compound; symmetry; case; functional; remark; result
Na4SiSe4; Pnma, #62; -; ML-DFT-r2SCAN; -; effective mass of holes 2.09 m_e
K2Pt(110) (Fm-3m)/GaP(110) (F-43m) heterojunction; -; -; ML-r2SCAN+rVV10 with HSE06 band edges; -; band offset VBM(film) − VBM(substrate) -0.52 eV
AgMg(110)–Ca-terminated CaTiO3(010) interface; -; -; ML-r2SCAN+rVV10; this method failed a lab check; ideal work of separation (W_sep) 0.92 J/m^2
NdNaGeO4; C2, #5; temperature: 300 K; ML-DFT-r2SCAN; -; isotopically pure lattice thermal conductivity 2.79 W/mK